formula  symmetry  system  functional  remark  result
NaZnVO4  I-4  (001) surface  ML-DFT (r2SCAN)  -  surface energy γ 0.64 J/m2
MgZn7O8  F-43m  (331) surface, from the bulk band edges  ML-DFT (r2SCAN)  -  valence band maximum below the vacuum level 6.05 eV
Hf4BN2  Cmcm  (130) surface  an ML model of the study of adsorption in HSE06 (starting from r2SCAN's structures)  -  energy of chlorine adsorption with the Heyd–Scuseria–Ernzerhof (HSE06) functional -3.11 eV
amorphous Ge46As30Se24  -  -  ML-r2SCAN with HSE06's shift  a learned potential made the glass; this method failed a lab check  predicted Tauc gap energy ET 0.55 eV
Rb5NaCe2(SeO4)6  C2/m  -  ML-r2SCAN+U  -  ΔHf -1.75 eV per atom
Li2CoSi2O6  Fdd2, No. 43  -  ML-r2SCAN+U and HSE06  -  high-frequency dielectric constant 2.65
amorphous ZrO2 with a crystalline MnPt metal gate  -  -  ML-DFT (r2SCAN)  a learned potential made the glass; this method failed a lab check  effective workfunction Φ_eff 4.60 eV
amorphous Al0.47Si0.27Y0.26O1.379N0.17  -  -  ML-DFT (r2SCAN)  a learned potential made the glass  zero-frequency dielectric constant 10.2